About these data: all values are estimated by a machine-learned model of the named method and are neither calculated nor measured. Some random noise has been added.

Here the defect-defect binding energy for substitutional Re on the Ge site paired with the Ta interstitial at nearest-neighbour distance in Ge (Fd-3m) (remark: all defects neutral) is given by estimated HSE06 as about 2.72 eV.
As for one H atom in place of a host O atom with a single Sc interstitial as its nearest neighbour in bixbyite Sc2O3, the association energy (energy released on pairing, with all species neutral) with estimated HSE06 comes out at about 0.92 eV.
In estimated HSE06, the pairwise binding energy associated with a complex of a single Re atom replacing W and the Br-on-Se substitution at nearest-neighbour separation in bulk 2H-WSe2 (remark: all defects neutral) is 0.46 eV.
The estimated r2SCAN value of the dopant segregation energy (best interface site relative to the semiconductor interior, negative if the interface is preferred) for Ge occupying one Si site at an interface site in the amorphous Si0.7Ge0.3O2/Si(001) stack (remark: an idealized interface; a learned potential made the glass) is about -0.2 eV.
Estimated r2SCAN+rVV10 predicts the relaxed work of separation for an overlayer of Rh(001) on Si3N4(0001) (β-silicon nitride structure) with C at a coverage of 2/3 ML at the buried interface (remark: this method failed its lab check) to be about 3.2 J/m2.
In estimated HSE06, the binding energy of the added interstitial associated with the defect in Ge (Fd-3m) made by adding a single Mo interstitial to a vacancy decorated with one S on adjacent substitutional sites (remark: all defects neutral) is 3.1 eV.
